Calculated results with some random noise added

* 2H-WSe2, Mo_W substitution paired with a tungsten vacancy: approximate HSE06 0/-1 level below the conduction band minimum 0.81 eV
* 4H-SiC, S at a site normally held by C next to substitutional S on the C site: approximate HSE06 +1/0 ionization level above the VBM 3.14 eV